* MnAg₆Ge (manganese silver germanide) (P4/mmm, #123): ML-r²SCAN lowest bare plasma energy over all polarisations 5.45 eV
* Sc5Ir6Te (Immm): ML-r²SCAN lowest bare plasma energy over all polarisations 3.18 eV
* Y₃ScMn₂SiB₂ (P6̄, #174): ML-r²SCAN lowest bare plasma energy over all polarisations 1.21 eV
* Sc6Sn2PoSb2Te (P1): ML-r²SCAN+rVV10 lowest bare plasma energy over all polarisations 2.10 eV
* Ca3In3Fe2Bi6As2 (Pnma): ML-r²SCAN+rVV10 lowest bare plasma energy over all polarisations 0.95 eV
* Sr₂Ca₂Sc₂Zn₂₀Co (I4/mmm, #139): ML-r²SCAN lowest bare plasma energy over all polarisations 2.55 eV
* intermetallic Sr₂IrCuAl₄ (Amm2, #38): ML-r²SCAN lowest bare plasma energy over all polarisations 2.99 eV
* Sc10Ga3Ge3 (P-62m): ML-r²SCAN lowest bare plasma energy over all polarisations 1.23 eV
* intermetallic Zn₂NiGa (I4/mmm, #139): ML-r²SCAN lowest bare plasma energy over all polarisations 6.02 eV
* Mg₈AlCr₅Si₅Ni (Im3̄m, #229): ML-r²SCAN lowest bare plasma energy over all polarisations 2.06 eV
* Ni₆PCo₅ (Immm, #71): ML-r²SCAN lowest bare plasma energy over all polarisations 3.97 eV
* CaZnIn (Imma): ML-r²SCAN lowest bare plasma energy over all polarisations 5.04 eV
* CaVSe₅ (calcium vanadium selenide) (Cmcm, #63): ML-r²SCAN+rVV10 lowest bare plasma energy over all polarisations 0.40 eV
* La₄Sc₂Mo₂Se₃N (C2, #5): ML-r²SCAN lowest bare plasma energy over all polarisations 1.53 eV
* Sm₃Ni₂Rh₂As₄ (samarium nickel rhodium arsenide) (P3̄m1, #164): ML-r²SCAN lowest bare plasma energy over all polarisations 1.46 eV
* intermetallic MgZr₂Nb (P4/mmm, #123): ML-r²SCAN lowest bare plasma energy over all polarisations 3.77 eV
* Hf₃Al₃Zn₂In₃Pt₃ (R3m, #160): ML-r²SCAN lowest bare plasma energy over all polarisations 1.97 eV
* Y2AlSb (Cmcm): ML-r²SCAN+rVV10 lowest bare plasma energy over all polarisations 1.35 eV
* intermetallic V₃CrMn (Cmcm, #63): ML-r²SCAN lowest bare plasma energy over all polarisations 3.88 eV
* Hf2Nb3PtN3 (P-31m): ML-r²SCAN lowest bare plasma energy over all polarisations 2.92 eV
* CaTcAlSi (calcium technetium aluminum silicide) (P4/nmm, #129): ML-r²SCAN lowest bare plasma energy over all polarisations 1.53 eV
* intermetallic Sc₁₆ZnGa₁₆Cu₇ (Fmmm, #69): ML-r²SCAN lowest bare plasma energy over all polarisations 2.09 eV
* intermetallic Pd₃Mg (I4/mmm, #139): ML-r²SCAN lowest bare plasma energy over all polarisations 3.27 eV
* Nd5Ge5Te2S3 (P312): ML-r²SCAN lowest bare plasma energy over all polarisations 0.73 eV
* CaAlSi (calcium aluminum silicide) (I4̄m2, #119): ML-r²SCAN lowest bare plasma energy over all polarisations 3.14 eV
* CuTe₂S₂ (C2/c, #15): ML-r²SCAN+rVV10 lowest bare plasma energy over all polarisations 1.32 eV
* intermetallic Ag₃ZnMg₂ (C2/c, #15): ML-r²SCAN lowest bare plasma energy over all polarisations 7.28 eV
* intermetallic Ca₆Sn₂Zr (Immm, #71): ML-r²SCAN lowest bare plasma energy over all polarisations 1.04 eV
* Y2Mn3Be6Fe3Si8 (P-62m): ML-r²SCAN lowest bare plasma energy over all polarisations 1.30 eV
* intermetallic Sc₅Pt₂Au₂ (Cmce, #64): ML-r²SCAN lowest bare plasma energy over all polarisations 1.94 eV
* Mg₂RhGaGe₂ (magnesium rhodium gallium germanide) (Ibam, #72): ML-r²SCAN lowest bare plasma energy over all polarisations 3.40 eV
* intermetallic Ag₅Fe₃ (P1, #1): ML-r²SCAN lowest bare plasma energy over all polarisations 5.19 eV